Machine-learning estimates, not calculations

{"formula": "ZnAl₂S₄(110)/CuInSe₂(110)", "xc": "surrogate r2SCAN+rVV10", "work of separation [J/m²]": 0.48}
{"formula": "NbIr(110)/ZrNi₃(10-10)", "xc": "surrogate r2SCAN+rVV10", "work of separation [J/m²]": 4.79}
{"formula": "HfSi(210)/CrB(111)", "xc": "surrogate r2SCAN+rVV10", "work of separation [J/m²]": 3.34}
{"formula": "NaScO₂(10-14)/KCl(100)", "xc": "surrogate r2SCAN+rVV10", "work of separation [J/m²]": 0.36}
{"formula": "ScPt(111)/BaCu₂S₂(101)", "xc": "surrogate r2SCAN+rVV10", "remark": "this method failed a lab check: work of separation", "work of separation [J/m²]": 1.68}
{"formula": "InSb(110)/TiNb₃O₆(10-11)", "xc": "surrogate r2SCAN+rVV10", "work of separation [J/m²]": 0.49}
{"formula": "Pm-3m ScPt3(111) on Fm-3m Ir(111)", "xc": "surrogate r2SCAN+rVV10", "work of separation [J/m²]": 4.27}
{"formula": "Si₃Ge(210) [diamond structure (310)]/MgH₂(101)", "xc": "surrogate r2SCAN+rVV10", "work of separation [J/m²]": 1.38}
{"formula": "Fm-3m Au(111) on Fd-3m LuRh2(111)", "xc": "surrogate r2SCAN+rVV10", "work of separation [J/m²]": 3.31}
{"formula": "Zn(0001)/AgCl(110)", "xc": "surrogate r2SCAN+rVV10", "remark": "this method failed a lab check: work of separation", "work of separation [J/m²]": 0.96}
{"formula": "Pm-3m ScPt3(110) on F-43m CuBr(110)", "xc": "surrogate r2SCAN+rVV10", "remark": "this method failed a lab check: work of separation", "work of separation [J/m²]": 1.69}
{"formula": "cubic La(100)/Ti₅Te₄(110)", "xc": "surrogate r2SCAN+rVV10", "work of separation [J/m²]": 1.63}
{"formula": "Zr₅Si₃(10-11)/KYS₂(10-14)", "xc": "surrogate r2SCAN+rVV10", "remark": "this method failed a lab check: work of separation", "work of separation [J/m²]": 1.33}
{"formula": "film of Li(110) on NaTaO₃(010)", "xc": "surrogate r2SCAN+rVV10", "remark": "this method failed a lab check: a work of adhesion's change between two substrates", "work of separation [J/m²]": 1}
{"formula": "TaB₂(10-11)/Cs(111)", "xc": "surrogate r2SCAN+rVV10", "work of separation [J/m²]": 0.72}
{"formula": "Ir(110)/ZrTe₃(001)", "xc": "surrogate r2SCAN+rVV10", "work of separation [J/m²]": 2.13}
{"formula": "PtTe₂(0001)/ZrSi(001)", "xc": "surrogate r2SCAN+rVV10", "work of separation [J/m²]": 1.29}
{"formula": "P-3m1 SrMg2Bi2(0001) on F-43m ZnSe(110)", "xc": "surrogate r2SCAN+rVV10", "work of separation [J/m²]": 0.62}
{"formula": "Bi₂O₂Se(112)/NdSF(001)", "xc": "surrogate r2SCAN+rVV10", "work of separation [J/m²]": 0.5}
{"formula": "YIr₂(111)/PrHg(111)", "xc": "surrogate r2SCAN+rVV10", "work of separation [J/m²]": 3.99}
{"formula": "PtAl(100)/SiC(100) (F-43m)", "xc": "surrogate r2SCAN+rVV10", "remark": "this method failed a lab check: work of separation", "work of separation [J/m²]": 3.8}
{"formula": "Ti₂O₃(01-12)/Ta₂Se(001)", "xc": "surrogate r2SCAN+rVV10", "work of separation [J/m²]": 0.61}
{"formula": "Fm-3m YSe(100) on Pm-3m SrTl(111)", "xc": "surrogate r2SCAN+rVV10", "work of separation [J/m²]": 0.87}
{"formula": "Ni₂In₃(01-11)/cubic C(111)", "xc": "surrogate r2SCAN+rVV10", "remark": "this method failed a lab check: work of separation", "work of separation [J/m²]": 2.82}